Estimated by a model fitted to DFT

a film of Re(10-11) (P6<sub>3</sub>/mmc) on P<sub>2</sub>O<sub>5</sub>(100) (Pnma) was studied in ML-predicted r²SCAN+rVV10 (remark: this method failed a lab check: work of separation), where its work of separation (WoS) equals 0.54 J m⁻².
a film of Ga<sub>2</sub>AsP(112) (P-4m2) [zincblende (110)] on GaP(100) (F-43m) was studied in ML-predicted r²SCAN+rVV10, where its work of separation (WoS) equals 1.52 J m⁻².
a film of PdGa(111) (P2<sub>1</sub>3) on YSi<sub>2</sub>(11-20) (P6/mmm) was studied in ML-predicted r²SCAN+rVV10, where its work of separation (WoS) equals 2.72 J m⁻².
R-3m RbNdO2(0001) on P63mc CdSe(10-10) was studied in ML-predicted r²SCAN+rVV10, where its work of separation (WoS) equals 0.32 J m⁻².
Pm-3m HoRh(100) on Fddd TiSi2(111) was studied in ML-predicted r²SCAN+rVV10, where its work of separation (WoS) equals 4.2 J m⁻².
a film of ZrTe(11-20) (P-6m2) on Na<sub>2</sub>HgO<sub>2</sub>(001) (I4/mmm) was studied in ML-predicted r²SCAN+rVV10 (remark: this method failed a lab check: work of separation), where its work of separation (WoS) equals 1.3 J m⁻².
Within ML-predicted r²SCAN+rVV10, Pt(111) on HfO2(001) (tetragonal zirconia structure) (remark: this method failed a lab check: a work of adhesion's change between two substrates) is found to have an interfacial cleavage energy of 1.27 J m⁻².
Pm-3m ThRh3(100) on P21/c Co2Al9(001) was studied in ML-predicted r²SCAN+rVV10, where its work of separation (WoS) equals 5.99 J m⁻².
Within ML-predicted r²SCAN+rVV10, a film of PaIr<sub>3</sub>(111) (Pm-3m) on Se(10-10) (P3<sub>1</sub>21) (remark: this method failed a lab check: work of separation) is found to have a work of separation (WoS) of 2.58 J m⁻².
Within ML-predicted r²SCAN+rVV10, a film of PdTe(0001) (P6<sub>3</sub>/mmc) on V<sub>6</sub>Si<sub>5</sub>(011) (Ibam) is found to have a work of separation (WoS) of 2.93 J m⁻².
Fm-3m VN(100) on P-3m1 Sc2C(10-10) was studied in ML-predicted r²SCAN+rVV10, where its work of separation (WoS) equals 2.12 J m⁻².
Within ML-predicted r²SCAN+rVV10, P4/mmm TiAl(001) on Pm-3m YPt3(100) is found to have a work of separation (WoS) of 6.7 J m⁻².
Fd-3m Si(100) on Fm-3m HgF2(110) was studied in ML-predicted r²SCAN+rVV10, where its work of separation (WoS) equals 4.34 J m⁻².
Within ML-predicted r²SCAN+rVV10, Sr(001) on CoSi(001) (FeSi structure) (remark: this method has passed no lab check, and failed one on pairs that react) is found to have an interfacial cleavage energy of 2.08 J m⁻².
Ni(111)/Co-terminated FeSi-type CoSi(111) was studied in ML-predicted r²SCAN+rVV10 (remark: this method has passed no lab check, and failed one on pairs that react), where its interfacial cleavage energy equals 4.12 J m⁻².
Within ML-predicted r²SCAN+rVV10, a film of W(110) (Im-3m) on RbTmS<sub>2</sub>(0001) (R-3m) (remark: this method failed a lab check: work of separation) is found to have a work of separation (WoS) of 0.32 J m⁻².
Within ML-predicted r²SCAN+rVV10, a film of ZrRh<sub>3</sub>(100) (Pm-3m) on GaAs(110) (F-43m) (remark: this method failed a lab check: work of separation) is found to have a work of separation (WoS) of 3.2 J m⁻².
a film of Ac(111) (Fm-3m) on FeCo(110) (Pm-3m) was studied in ML-predicted r²SCAN+rVV10, where its work of separation (WoS) equals 2.9 J m⁻².
Within ML-predicted r²SCAN+rVV10, P63/mmc Co(10-11) on Pm-3m TiRe(100) is found to have a work of separation (WoS) of 4.83 J m⁻².
a film of W(110) (Im-3m) on Sn(110) (I4<sub>1</sub>/amd) was studied in ML-predicted r²SCAN+rVV10, where its work of separation (WoS) equals 3.21 J m⁻².
a film of HoMg(110) (Pm-3m) on Ni<sub>3</sub>P(100) (I-4) was studied in ML-predicted r²SCAN+rVV10, where its work of separation (WoS) equals 3.37 J m⁻².
Within ML-predicted r²SCAN+rVV10, a film of Ca<sub>2</sub>Ta<sub>2</sub>O<sub>7</sub>(110) (Fd-3m) on Sc<sub>2</sub>S<sub>3</sub>(001) (Fddd) is found to have a work of separation (WoS) of 0.8 J m⁻².
Cmcm Pd3S(110) on P63/mmc BN(0001) was studied in ML-predicted r²SCAN+rVV10 (remark: this method failed a lab check: work of separation), where its work of separation (WoS) equals 0.49 J m⁻².
F-43m InAs(110) on Fm-3m CdF2(110) was studied in ML-predicted r²SCAN+rVV10, where its work of separation (WoS) equals 0.66 J m⁻².
a film of NdRhO<sub>3</sub>(100) (Pnma) on SrTiN<sub>2</sub>(001) (P4/nmm) was studied in ML-predicted r²SCAN+rVV10, where its work of separation (WoS) equals 1.57 J m⁻².
a film of RbHoS<sub>2</sub>(11-20) (R-3m) on CaO<sub>2</sub>H<sub>2</sub>(0001) (P-3m1) was studied in ML-predicted r²SCAN+rVV10, where its work of separation (WoS) equals 0.49 J m⁻².
Sc(0001)/W-terminated tungsten carbide-type WC(0001) was studied in ML-predicted r²SCAN+rVV10 (remark: this method has passed no lab check, and failed one on pairs that react), where its interfacial cleavage energy equals 4.1 J m⁻².
Within ML-predicted r²SCAN+rVV10, Imma BaAg2(011) on I4/mmm Pr2O2Te(103) (remark: this method failed a lab check: work of separation) is found to have a work of separation (WoS) of 0.75 J m⁻².
a film of PdSb<sub>2</sub>(111) (Pa-3) on Na<sub>2</sub>Te(111) (Fm-3m) was studied in ML-predicted r²SCAN+rVV10 (remark: this method failed a lab check: work of separation), where its work of separation (WoS) equals 0.87 J m⁻².
a film of AuZn(100) (Pm-3m) on Ga<sub>3</sub>PO<sub>7</sub>(11-20) (R3m) was studied in ML-predicted r²SCAN+rVV10 (remark: this method failed a lab check: work of separation), where its work of separation (WoS) equals 2.4 J m⁻².
Within ML-predicted r²SCAN+rVV10, Fm-3m Ag(111) on I-42d AgInTe2(110) (remark: this method failed a lab check: work of separation) is found to have a work of separation (WoS) of 0.99 J m⁻².
a film of Ga<sub>2</sub>O<sub>3</sub>(10-11) (R-3c) on LaN(100) (Fm-3m) was studied in ML-predicted r²SCAN+rVV10, where its work of separation (WoS) equals 1.75 J m⁻².